Learned estimates of DFT results for possibly hypothetical materials (not simulated directly)

formula  space group  functional  characteristic Debye temperature Θ [K]
LiMg3F8  Cm  ML-r2SCAN  476
Ba4AuIn3  P4/mmm  ML-r2SCAN  152